Estimates for ideal, clean interfaces

crystal & theory & work of separation [J/m²] \\
\hline
InGaP$_{2}$(100) [zincblende (110)] covered by PtP$_{2}$(110) & surrogate r²SCAN+rVV10 & 2 \\